Machine-learning estimates, not calculations

crystal & case & method & remark & (+4/+3) defect level above the top of the valence band [eV] \\
\hline
ferroelectric orthorhombic HfO$_2$ & vanadium interstitial next to a Br-on-O substitution & ML-predicted HSE06 hybrid DFT & shallow levels aren't counted & 2.47 \\